Estimated by a model fitted to DFT

When the 1NN complex of the Sn-on-Si substitution with Mg occupying one Si site in 4H-SiC is calculated with ML-predicted HSE06 (remark: shallow levels aren't counted), the energy of the 0/-1 transition above the valence band top is 0.71 eV.

When Zn at a site normally held by Sn as a nearest neighbour of a single Na interstitial in rutile SnO2 in P42/mnm is calculated with ML-estimated HSE06 (remark: shallow levels aren't counted), the transition level below conduction band (+1/0) is 2.31 eV.

We ran ML-estimated HSE06 on a complex of germanium substituting for cadmium and lanthanum at a cadmium site in zinc-blende CdTe and found that its binding energy (attraction positive) for Ge_Cd(0) + La_Cd(+1) → Ge_Cd–La_Cd(+1) is 0.25 eV.

When the first-neighbour pair formed by a vacant Si site and a single Ca atom replacing Si in low quartz (SiO2) is calculated with ML-estimated HSE06, the binding energy with the Fermi level at mid-gap is 2.96 eV.

When Sn on Ge's site next to interstitial N in germanium is calculated with ML-predicted HSE06 (remark: shallow levels aren't counted), the location of ε(0/-1) above the valence band edge is 0.67 eV.

We ran ML-predicted HSE06 on In on Zr's site next to interstitial N in HfZrO4 in Pc (an ordered alloy) (remark: shallow levels aren't counted) and found that its position of the 0/-2 level above the VBM is 2.79 eV.

When vacancy-assisted As on Ti sites (with V_Ti) in TiSi2 (C54) is calculated with surrogate r2SCAN, the migration energy is 3.71 eV.

When W on the Hf sublattice in the first coordination shell of Li substituting for Hf in monoclinic HfO2 is calculated with ML-HSE06, the binding energy for Li_Hf(-3) + W_Hf(0) → Li_Hf–W_Hf(-3) is 0.17 eV.

We ran ML-estimated HSE06 on C in place of one Ti atom paired with a H_i interstitial in anatase (TiO2) and found that its neutral binding energy is 0.95 eV.

We ran ML-predicted HSE06 on Te on As's site next to interstitial Cr in CuAu-I ordered InGaAs2 in P-4m2 (an ordered alloy) and found that its pair binding energy (Te_As(+1) + Cr_i(+1) + e⁻ → Te_As–Cr_i(+1)) is -0.2 eV.

When substitutional titanium on the gallium sublattice beside calcium in place of one gallium atom in zinc-blende GaP is calculated with ML-HSE06 (remark: shallow levels aren't counted), the E(0/-1) − E_VBM is 1.41 eV.

We ran surrogate r2SCAN on the 0 state of interstitial Pd atoms in orthorhombic YF3 and found that its migration enthalpy is 0.72 eV.

When Ge on W's site next to interstitial H in 2H-WSe2 is calculated with ML-HSE06, the binding energy, neutral complex from neutral partners is 1.43 eV.

We ran ML-estimated HSE06 on P on O's site next to Ta on Zr's site in monoclinic ZrO2 in P21/c (remark: shallow levels aren't counted) and found that its transition level above valence band (+4/+3) is 2.25 eV.

We ran ML-predicted HSE06 on sulfur at a nitrogen site paired with a missing silicon atom in sinoite (Si2N2O) and found that its stabilization energy of the pair in S_N(+1) + v_Si(-1) → S_N–v_Si(0) is 4.31 eV.

When an extra Mn atom between lattice sites as a nearest neighbour of interstitial Mn in silicon is calculated with estimated HSE06, the energy gain upon Mn_i(0) + Mn_i(+1) → Mn_i–Mn_i(+1) is 1.04 eV.